Neural-network predictions for materials that may not exist (not simulated directly)

We ran ML-r2SCAN meta-GGA on a (105) slab of tetragonal Au₂PtY₃ [P4/mmm] and found that its surface energy is 1.09 J/m².
When a (101) slab of orthorhombic PdBe₂Br₆ [Pmna] is calculated with ML-r2SCAN meta-GGA, the surface energy is 0.07 J/m².